Surrogate-model predictions

ML-estimated DFT-HSE06 gives a defect pair of a B dopant on a Hf site and a N dopant on an O site (BHf–NO) in baddeleyite-type hafnium oxide (remark: shallow levels aren't counted) a (4+/3+) transition level above the valence band of 0.94 eV.